Surrogate-model predictions for possibly hypothetical materials (not calculations).

Within ML-HSE06 with spin–orbit coupling, the Ga0.75Al0.25As/InP0.75As0.25 interface, coherently strained to (001)-oriented GaSb (remark: this method failed a lab check) is found to have a conduction-band offset (InAs0.25P0.75 minus Al0.25Ga0.75As) of -0.06 eV.
Within ML-HSE06 with spin–orbit coupling, the In0.625Al0.375As0.9375P0.0625/Al0.125In0.875As interface, coherently strained to (110)-oriented Ge (remark: this method failed a lab check) is found to have a conduction-band offset (In0.875Al0.125As minus In0.625Al0.375As0.9375P0.0625) of -0.33 eV.
Within ML-HSE06 with spin–orbit coupling, the Al0.75In0.25As/Ga0.75In0.25As interface, coherently strained to (110)-oriented Ge (remark: this method failed a lab check) is found to have a conduction-band offset (In0.25Ga0.75As minus In0.25Al0.75As) of -0.29 eV.
the Ge0.5Si0.5/Cd0.5625Zn0.4375S interface, coherently strained to (110)-oriented GaAs0.75Sb0.25 was studied in ML-HSE06 with spin–orbit coupling (remark: this method failed a lab check), where its conduction-band offset (Zn0.4375Cd0.5625S minus Si0.5Ge0.5) equals -0.17 eV.
Within ML-HSE06 with spin–orbit coupling, the Cd0.625Zn0.375Se/Hg0.1875Zn0.4375Mg0.375S0.0625Se0.5Te0.4375 interface, coherently strained to (001)-oriented In0.5Al0.5As (remark: this method failed a lab check) is found to have a conduction-band offset (Hg0.1875Zn0.4375Mg0.375S0.0625Se0.5Te0.4375 minus Zn0.375Cd0.625Se) of 0.45 eV.
Within ML-HSE06 with spin–orbit coupling, the Al0.8125Ga0.1875As0.9375Sb0.0625/Ga0.875Al0.125As interface, coherently strained to (001)-oriented InP (remark: this method failed a lab check) is found to have a conduction-band offset (Al0.125Ga0.875As minus Al0.8125Ga0.1875As0.9375Sb0.0625) of -0.37 eV.
the Al0.25In0.75As/Ge0.75Si0.25 interface, coherently strained to (110)-oriented InP was studied in ML-HSE06 with spin–orbit coupling (remark: this method failed a lab check), where its conduction-band offset (Si0.25Ge0.75 minus In0.75Al0.25As) equals -0.18 eV.
In0.9375Ga0.0625As/Zn0.5625Mg0.4375Se on InP(110) was studied in ML-HSE06 with spin–orbit coupling (remark: this method failed a lab check), where its conduction-band offset (Zn0.5625Mg0.4375Se minus In0.9375Ga0.0625As) equals 0.77 eV.
In0.3125Al0.6875As0.3125Sb0.6875/AlAs0.375Sb0.625 on InP(001) was studied in ML-HSE06 with spin–orbit coupling (remark: this method failed a lab check), where its conduction-band offset (AlAs0.375Sb0.625 minus In0.3125Al0.6875As0.3125Sb0.6875) equals -0.08 eV.
the Al0.8125In0.1875As/Al0.0625In0.9375P interface, coherently strained to (001)-oriented GaAs was studied in ML-HSE06 with spin–orbit coupling (remark: this method failed a lab check), where its conduction-band offset (In0.9375Al0.0625P minus In0.1875Al0.8125As) equals -0.27 eV.
the Ga0.6875Al0.3125As/Zn0.5625Mg0.4375S0.625Se0.375 interface, coherently strained to (001)-oriented GaAs was studied in ML-HSE06 with spin–orbit coupling (remark: this method failed a lab check), where its conduction-band offset (Zn0.5625Mg0.4375S0.625Se0.375 minus Al0.3125Ga0.6875As) equals -0.04 eV.
Within ML-HSE06 with spin–orbit coupling, the In0.5625Al0.1875Ga0.25As/InP0.6875As0.3125 interface, coherently strained to (001)-oriented GaAs (remark: this method failed a lab check) is found to have a conduction-band offset (InAs0.3125P0.6875 minus In0.5625Al0.1875Ga0.25As) of -0.06 eV.
Within ML-HSE06 with spin–orbit coupling, AlAs0.4375P0.5625/In0.0625Ga0.9375As0.875P0.125 on Si0.0625Ge0.9375(001) (remark: this method failed a lab check) is found to have a conduction-band offset (In0.0625Ga0.9375As0.875P0.125 minus AlAs0.4375P0.5625) of 0.18 eV.
the In0.75Ga0.25As0.8125P0.1875/Al0.1875Ga0.8125As0.3125Sb0.6875 interface, coherently strained to (001)-oriented InP was studied in ML-HSE06 with spin–orbit coupling (remark: this method failed a lab check), where its conduction-band offset (Al0.1875Ga0.8125As0.3125Sb0.6875 minus In0.75Ga0.25As0.8125P0.1875) equals 0.78 eV.
the GaSb0.3125As0.6875/Ga0.8125Al0.1875As interface, coherently strained to (001)-oriented GaAs was studied in ML-HSE06 with spin–orbit coupling (remark: this method failed a lab check), where its conduction-band offset (Al0.1875Ga0.8125As minus GaAs0.6875Sb0.3125) equals 0.05 eV.
the CdSe/CdTe0.875Se0.125 interface, coherently strained to (001)-oriented GaSb was studied in ML-HSE06 with spin–orbit coupling (remark: this method failed a lab check), where its conduction-band offset (CdSe0.125Te0.875 minus CdSe) equals 0.58 eV.
the CdSe0.4375S0.5625/Ga0.9375Al0.0625Sb interface, coherently strained to (110)-oriented InAs was studied in ML-HSE06 with spin–orbit coupling (remark: this method failed a lab check), where its conduction-band offset (Al0.0625Ga0.9375Sb minus CdS0.5625Se0.4375) equals 0.78 eV.
the In0.625Al0.375As0.4375P0.5625/In0.5625Al0.3125Ga0.125P interface, coherently strained to (001)-oriented InP was studied in ML-HSE06 with spin–orbit coupling (remark: this method failed a lab check), where its conduction-band offset (In0.5625Al0.3125Ga0.125P minus In0.625Al0.375As0.4375P0.5625) equals 0.13 eV.
Within ML-HSE06 with spin–orbit coupling, the In0.875Ga0.125As0.125P0.875/Al0.75In0.25As interface, coherently strained to (001)-oriented In0.375Ga0.625As (remark: this method failed a lab check) is found to have a conduction-band offset (In0.25Al0.75As minus In0.875Ga0.125As0.125P0.875) of 0.56 eV.
Within ML-HSE06 with spin–orbit coupling, In0.75Al0.25P/In0.5625Ga0.4375As on In0.4375Ga0.5625As(001) (remark: this method failed a lab check) is found to have a conduction-band offset (In0.5625Ga0.4375As minus In0.75Al0.25P) of -0.67 eV.
Within ML-HSE06 with spin–orbit coupling, the GaSb/In0.625Al0.125Ga0.25As0.6875Sb0.3125 interface, coherently strained to (001)-oriented AlSb (remark: this method failed a lab check) is found to have a conduction-band offset (In0.625Al0.125Ga0.25As0.6875Sb0.3125 minus GaSb) of -0.55 eV.
Within ML-HSE06 with spin–orbit coupling, the GaP0.3125As0.6875/Al0.4375Ga0.5625As0.75P0.25 interface, coherently strained to (110)-oriented Ge (remark: this method failed a lab check) is found to have a conduction-band offset (Al0.4375Ga0.5625As0.75P0.25 minus GaAs0.6875P0.3125) of 0.21 eV.
the Ga0.5In0.5As/CdSe interface, coherently strained to (001)-oriented InP was studied in ML-HSE06 with spin–orbit coupling (remark: this method failed a lab check), where its conduction-band offset (CdSe minus In0.5Ga0.5As) equals -0.05 eV.
Within ML-HSE06 with spin–orbit coupling, In0.875Ga0.125As/AlAs0.6875Sb0.3125 on InP0.9375Sb0.0625(110) (remark: this method failed a lab check) is found to have a conduction-band offset (AlAs0.6875Sb0.3125 minus In0.875Ga0.125As) of 0.99 eV.
the Ga0.75In0.25N/Ga0.5625Al0.4375N interface, coherently strained to (0001)-oriented GaN was studied in ML-HSE06 with spin–orbit coupling (remark: this method failed a lab check), where its conduction-band offset (Al0.4375Ga0.5625N minus In0.25Ga0.75N) equals 1.18 eV.
Within ML-HSE06 with spin–orbit coupling, the GaAs/GaSb0.5P0.5 interface, coherently strained to (001)-oriented GaAs (remark: this method failed a lab check) is found to have a conduction-band offset (GaP0.5Sb0.5 minus GaAs) of 0.34 eV.
the Ga0.3125In0.6875As/In0.8125Al0.1875As0.5625P0.4375 interface, coherently strained to (001)-oriented InP was studied in ML-HSE06 with spin–orbit coupling (remark: this method failed a lab check), where its conduction-band offset (In0.8125Al0.1875As0.5625P0.4375 minus In0.6875Ga0.3125As) equals 0.40 eV.
Within ML-HSE06 with spin–orbit coupling, InAs/In0.5Ga0.5P on InP(001) (remark: this method failed a lab check) is found to have a conduction-band offset (In0.5Ga0.5P minus InAs) of 0.66 eV.
Within ML-HSE06 with spin–orbit coupling, In0.3125Ga0.6875As0.9375P0.0625/ZnTe on InP(001) (remark: this method failed a lab check) is found to have a conduction-band offset (ZnTe minus In0.3125Ga0.6875As0.9375P0.0625) of 1.32 eV.
the In0.5625Al0.0625Ga0.375As/GaSb interface, coherently strained to (001)-oriented In0.375Ga0.625As was studied in ML-HSE06 with spin–orbit coupling (remark: this method failed a lab check), where its conduction-band offset (GaSb minus In0.5625Al0.0625Ga0.375As) equals 0.78 eV.
Within ML-HSE06 with spin–orbit coupling, the Ge/Cd0.4375Mg0.5625S0.875Te0.125 interface, coherently strained to (001)-oriented Cd0.4375Mg0.5625S (remark: this method failed a lab check) is found to have a conduction-band offset (Cd0.4375Mg0.5625S0.875Te0.125 minus Ge) of 0.14 eV.
Within ML-HSE06 with spin–orbit coupling, the Zn0.4375Hg0.5625Te/MgTe interface, coherently strained to (001)-oriented CdTe (remark: this method failed a lab check) is found to have a conduction-band offset (MgTe minus Hg0.5625Zn0.4375Te) of 1.51 eV.